Surrogate-model predictions for materials that may not exist.

[ML-r2SCAN meta-GGA] LaMg2Al4In4Fe2 (P3m1): absorptive part of the interband relative permittivity at 3 eV = 19
[ML-r2SCAN meta-GGA] Zr26Pd27Sn27 (F-43m): absorptive part of the interband relative permittivity at 3 eV = 16
[ML-r2SCAN meta-GGA] VIr2Cu (P222_1): absorptive part of the interband relative permittivity at 3 eV = 28
[ML-r2SCAN meta-GGA] La2AgGa3 (Pmm2): absorptive part of the interband relative permittivity at 3 eV = 10
[ML-r2SCAN meta-GGA] YCa3Pt8 (R3m): absorptive part of the interband relative permittivity at 3 eV = 11
[ML-r2SCAN meta-GGA] BaSr3Cu24Se8 (P4/mmm): absorptive part of the interband relative permittivity at 3 eV = 9
[ML-r2SCAN meta-GGA] BaP5 (Pnma): absorptive part of the interband relative permittivity at 3 eV = 8
[ML-r2SCAN meta-GGA] Fe2Ag6Ti (P4_2/mnm): absorptive part of the interband relative permittivity at 3 eV = 10
[ML-r2SCAN meta-GGA] BaPdFe (P2_13): absorptive part of the interband relative permittivity at 3 eV = 11
[ML-r2SCAN meta-GGA] MnRuRh (P-62m): absorptive part of the interband relative permittivity at 3 eV = 24
[ML-r2SCAN meta-GGA] Ba2Sr4Fe12Sn3Ge9 (F222): absorptive part of the interband relative permittivity at 3 eV = 11
[ML-r2SCAN meta-GGA] La2Ru2Al (Immm): absorptive part of the interband relative permittivity at 3 eV = 18